Zr3Ni4As4 (I-42m) was studied in ML-r²SCAN, where its electronic dielectric permittivity ε_el (r2SCAN meta-GGA) equals 18.0. Within ML-HSE06, Tm2MgGeS6 (P21/c) is found to have an electronic contribution to the dielectric constant of 6.53.